Estimated by a model fitted to DFT

According to ML-r2SCAN, As_i in the +5 charge state in SrTiO3 (tetragonal) has a diffusion barrier of 2.42 eV.